Estimated by a model fitted to DFT

With ML-r2SCAN+rVV10, we obtain for Pm-3m MgPd(111) on P21/c Ba2Bi2O5(10-1) (remark: this method failed a lab check: work of separation) a work of separation (WoS) of 1.33 J/m².
With ML-r2SCAN+rVV10, we obtain for cubic YB6(111) grown on cubic YZn(110) a work of separation (WoS) of 2.35 J/m².
Calculations on hexagonal MoC(10-10) grown on orthorhombic RuP2(101) with ML-r2SCAN+rVV10 (remark: this method failed a lab check: work of separation) yield a work of separation (WoS) of 3.54 J/m².
Calculations on hexagonal VB2(10-12) grown on cubic GeTe(100) with ML-r2SCAN+rVV10 (remark: this method failed a lab check: work of separation) yield a work of separation (WoS) of 2.45 J/m².
With ML-r2SCAN+rVV10, we obtain for monoclinic BaBiO3(010) grown on orthorhombic LaYO3(001) a work of separation (WoS) of 1.79 J/m².
With ML-r2SCAN+rVV10, we obtain for TaN(11-20) (P-62m) grown on bcc K(110) a work of separation (WoS) of 1.24 J/m².
Calculations on TiSi2(010) (Fddd) grown on monoclinic Pt3Si(11-1) with ML-r2SCAN+rVV10 yield a work of separation (WoS) of 3.78 J/m².
With ML-r2SCAN+rVV10, we obtain for Pm-3m CoGa(110) on P41212 TeO2(110) (remark: this method failed a lab check: work of separation) a work of separation (WoS) of 0.76 J/m².
Calculations on R3c BiFeO3(11-20) on F-43m TmNiSb(110) with ML-r2SCAN+rVV10 yield a work of separation (WoS) of 2.25 J/m².
Calculations on fcc Al(100) grown on hexagonal Ti(10-11) with ML-r2SCAN+rVV10 yield a work of separation (WoS) of 3.97 J/m².
With ML-r2SCAN+rVV10, we obtain for pyrite-type RuTe2(100) grown on antiperovskite Na3OCl(110) a work of separation (WoS) of 0.56 J/m².
With ML-r2SCAN+rVV10, we obtain for cubic HfW2(110) grown on bcc W(110) a work of separation (WoS) of 5.66 J/m².
Calculations on fcc Pd(111) grown on scheelite-type ZrGeO4(103) with ML-r2SCAN+rVV10 (remark: this method failed a lab check: work of separation) yield a work of separation (WoS) of 1.44 J/m².
Calculations on bcc Nb(110) grown on orthorhombic FeP2(001) with ML-r2SCAN+rVV10 (remark: this method failed a lab check: work of separation) yield a work of separation (WoS) of 4.23 J/m².
With ML-r2SCAN+rVV10, we obtain for monoclinic MgWO4(110) grown on cubic CdS(110) a work of separation (WoS) of 0.44 J/m².
Calculations on hexagonal La(0001) grown on B2 HoMg(100) with ML-r2SCAN+rVV10 yield a work of separation (WoS) of 1.84 J/m².
Calculations on CoSi2(110) (fluorite type) with a RuAl(110) overlayer with ML-r2SCAN+rVV10 (remark: this method has passed no lab check, and failed one on pairs that react) yield an interfacial cleavage energy of 4.24 J/m².
Calculations on CsCl-type TbZn(100) grown on hcp Tl(0001) with ML-r2SCAN+rVV10 yield a work of separation (WoS) of 2.06 J/m².
Calculations on Fm-3m Au(100) on Pnnm NiSb2(101) with ML-r2SCAN+rVV10 yield a work of separation (WoS) of 1.78 J/m².
With ML-r2SCAN+rVV10, we obtain for Cd(0001) on AlF3(10−10) (rhombohedral trifluoride structure) (remark: this method failed a lab check: a work of adhesion's change between two substrates) an interfacial cleavage energy of 0.24 J/m².
Calculations on cubic HfRu(111) grown on trigonal HfSe2(0001) with ML-r2SCAN+rVV10 (remark: this method failed a lab check: work of separation) yield a work of separation (WoS) of 1.68 J/m².
With ML-r2SCAN+rVV10, we obtain for Pm-3m HoRh(111) on R-3m BaNiF6(11-20) (remark: this method failed a lab check: work of separation) a work of separation (WoS) of 4.66 J/m².
Calculations on cubic TaIr3(100) grown on orthorhombic ZrGe2(001) with ML-r2SCAN+rVV10 yield a work of separation (WoS) of 4.37 J/m².
With ML-r2SCAN+rVV10, we obtain for bcc K(100) grown on CsCl-type HoHg(100) a work of separation (WoS) of 0.99 J/m².